Surrogate-model predictions

According to surrogate r2SCAN+rVV10, Fm-3m ZrC(100) deposited on P-421m BaSe3(001) (remark: this method failed a lab check: work of separation) has an ideal work of separation of 1.1 J/m².

According to surrogate r2SCAN+rVV10, Pnma IrSi(010) deposited on Im-3m V(110) has an ideal work of separation of 5 J/m².

According to surrogate r2SCAN+rVV10, P-3m1 TiTe2(0001) on Fd-3m ZrMo2(100) has an ideal work of separation of 1.9 J/m².

According to surrogate r2SCAN+rVV10, Fm-3m Co(110) on Fm-3m Mg2Sn(110) (remark: this method failed a lab check: work of separation) has an ideal work of separation of 2.3 J/m².

According to surrogate r2SCAN+rVV10, Fddd TiSi2(010) on P4/nmm AgLaOS(001) (remark: this method failed a lab check: work of separation) has an ideal work of separation of 1.7 J/m².

According to surrogate r2SCAN+rVV10, W(110) on W2B(101) (CuAl2 structure) (remark: this method has passed no lab check, and failed one on pairs that react) has an ideal work of separation of 5.7 J/m².

At the surrogate r2SCAN+rVV10 level, Fm-3m ZrC(100) deposited on Pnma TlF3(010) (remark: this method failed a lab check: work of separation) shows an ideal work of separation of 2.9 J/m².

At the surrogate r2SCAN+rVV10 level, I41/amd Mo2N(101) deposited on P63/mmc AlTi4N3(0001) shows an ideal work of separation of 4.7 J/m².

At the surrogate r2SCAN+rVV10 level, Pnma TiSi(210) deposited on P42/mnm MoO2(001) shows an ideal work of separation of 2.6 J/m².

At the surrogate r2SCAN+rVV10 level, R-3m NaYS2(0001) on P-3m1 AgScSe2(0001) shows an ideal work of separation of 1.4 J/m².

According to surrogate r2SCAN+rVV10, Pm-3m VIr3(110) deposited on Pnma GdScO3(100) (remark: this method failed a lab check: work of separation) has an ideal work of separation of 2.8 J/m².

According to surrogate r2SCAN+rVV10, Pm-3n V3Sn(100) deposited on R-3m PtCoO2(11-20) has an ideal work of separation of 4 J/m².

At the surrogate r2SCAN+rVV10 level, I4/mmm Sm2O2Te(101) deposited on R-3m Th3N4(0001) shows an ideal work of separation of 1.2 J/m².

According to surrogate r2SCAN+rVV10, P63/mmc NiSb(0001) deposited on R-3m RbErO2(0001) (remark: this method failed a lab check: work of separation) has an ideal work of separation of 0.5 J/m².

According to surrogate r2SCAN+rVV10, the Ag(111)/V-terminated SrVO3(001) interface (remark: this method has passed no lab check, and failed one on pairs that react) has an ideal work of separation of 1 J/m².

According to surrogate r2SCAN+rVV10, P-6m2 WC(10-10) deposited on P4/mmm TiAl(101) has an ideal work of separation of 4.6 J/m².

According to surrogate r2SCAN+rVV10, Fd-3m Bi2Ir2O7(110) deposited on P4/nmm LaCuOSe(102) (remark: this method failed a lab check: work of separation) has an ideal work of separation of 1.4 J/m².

According to surrogate r2SCAN+rVV10, Fm-3m K2Se(110) on F-43m ZnS(110) has an ideal work of separation of 0.7 J/m².

At the surrogate r2SCAN+rVV10 level, Fm-3m Co2MnGa(100) on F-43m GaP(100) (remark: this method failed a lab check: work of separation) shows an ideal work of separation of 3.3 J/m².

At the surrogate r2SCAN+rVV10 level, Fm-3m PbSe(111) on Cmce LaOS(110) shows an ideal work of separation of 0.9 J/m².

At the surrogate r2SCAN+rVV10 level, Fm-3m GeTe(111) on F-43m CdSe(111)A shows an ideal work of separation of 0.6 J/m².

At the surrogate r2SCAN+rVV10 level, Fm-3m Co2MnGe(110) deposited on Pnma NiGe(101) shows an ideal work of separation of 3.3 J/m².

At the surrogate r2SCAN+rVV10 level, P42/mnm RuO2(110) on P213 CoSi(110) shows an ideal work of separation of 2.6 J/m².

According to surrogate r2SCAN+rVV10, Fm-3m Ag(111) on I41/a CaMoO4(101) (remark: this method failed a lab check: work of separation) has an ideal work of separation of 0.6 J/m².